monoclinic Al₂O₃(100) with a tetragonal SrGa₄(101) overlayer
functional: ML-r2SCAN+rVV10
interfacial dipole: 0.40 eV

monoclinic MgGeO₃(010) with an orthorhombic GeAsSe(001) overlayer
functional: ML-r2SCAN+rVV10
interfacial dipole: -0.28 eV

Fm-3m Au(100) on C2/m Lu2Si2O7(010)
functional: ML-r2SCAN+rVV10
interfacial dipole: 1.18 eV

orthorhombic SnWO₄(010) with a monoclinic Cu₆Sn₅(001) overlayer
functional: ML-r2SCAN+rVV10
interfacial dipole: 0.37 eV

cubic MgAl₂O₄(110) with a cubic Co₂MnGa(110) overlayer
functional: ML-r2SCAN+rVV10
interfacial dipole: 0.76 eV

F-43m BAs(110) on P4/nmm NdSF(001)
functional: ML-r2SCAN+rVV10
interfacial dipole: 0.32 eV

cubic SrSe(100) with a hexagonal Ta₄AlC₃(0001) overlayer
functional: ML-r2SCAN+rVV10
interfacial dipole: 2.72 eV

hexagonal MoS₂(0001) with a monoclinic Ca₃V₂O₈(100) overlayer
functional: ML-r2SCAN+rVV10
interfacial dipole: -0.04 eV

P63/mmc Ti2GaN(0001) on F-43m GaAs(100)
functional: ML-r2SCAN+rVV10
interfacial dipole: -0.56 eV

cubic Cu₂O(110) with a monoclinic SrBi₂O₄(100) overlayer
functional: ML-r2SCAN+rVV10
interfacial dipole: -1.64 eV

Pm-3m NdHg(100) on I4/mcm KN3(112)
functional: ML-r2SCAN+rVV10
interfacial dipole: 2.07 eV

tetragonal Ag₄SiO₄(101) with a trigonal SiTe₂(01-11) overlayer
functional: ML-r2SCAN+rVV10
interfacial dipole: -0.19 eV